Estimated by a model fitted to DFT

ML-predicted HSE06 predicts that a chlorine–iron defect pair (ClO–FeHf) in hafnium(IV) silicate (I41/amd, tetragonal) (remark: shallow levels aren't counted) has a (+/0) level relative to the valence band maximum of 1.15 eV.

estimated HSE06 gives an indium–oxygen defect pair (In_{Si}–O_{i}) in 4H-carborundum (P63mc, hexagonal) (remark: shallow levels aren't counted) a (-/3-) level relative to the valence band maximum of 2.82 eV.

ML-estimated HSE06 predicts that an antimony–iron defect pair (Sb_{Ge}–Fe_{i}) in rutile germanium(IV) oxide (P42/mnm, tetragonal) (remark: shallow levels aren't counted) has a (4+/3+) level relative to the valence band maximum of 0.23 eV.

estimated HSE06 gives a tellurium–sodium defect pair (Te_{O}–Na_{i}) in sapphire (aluminum(III) oxide) (remark: shallow levels aren't counted) a (+/-) level relative to the valence band maximum of 7.39 eV.